Machine-learning estimates, not calculations

estimated r2SCAN+rVV10 run on Cmcm YSi(111) on F-43m CuI(110) (remark: this method failed a lab check: work of separation) finished: separation work = 1.05 J/m^2
estimated r2SCAN+rVV10 run on Fm-3m Co(100) on Pnnm CrB4(101) finished: separation work = 4.28 J/m^2
estimated r2SCAN+rVV10 run on film of V3Sb (110) [Pm-3n] on Yb (111) [Fm-3m] finished: separation work = 2.51 J/m^2
estimated r2SCAN+rVV10 run on Pd (111)/quartz-structured SiO2 (0001) (remark: this method failed a lab check: a work of adhesion's change between two substrates) finished: ideal work of separation (W_sep) = 0.42 J/m^2
estimated r2SCAN+rVV10 run on film of SrMg2As2 (0001) [P-3m1] on Li3P (10-10) [P6_3/mmc] finished: separation work = 1.21 J/m^2
estimated r2SCAN+rVV10 run on Cu3Au (111)/Ti-terminated CaTiO3 (010) (remark: this method failed a lab check: a work of adhesion's change between two substrates) finished: ideal work of separation (W_sep) = 0.99 J/m^2
estimated r2SCAN+rVV10 run on film of CuAl2 (110) [I4/mcm] on BaMoO3 (111) [Pm-3m] finished: separation work = 2.43 J/m^2
estimated r2SCAN+rVV10 run on film of MoTe2 (001) [P2_1/m] on RbSmO2 (10-11) [R-3m] (remark: this method failed a lab check: work of separation) finished: separation work = 0.41 J/m^2